Calculated results with some random noise added

2H-MoS2, Se atom occupying a S site paired with Ti at a Mo site; approximate HSE06; binding energy (positive if they attract) (between neutral defects): 0.45 eV
alpha-quartz SiO2, P_Si-Zr_Si complex; approximate HSE06; binding energy in the neutral charge state: 0.82 eV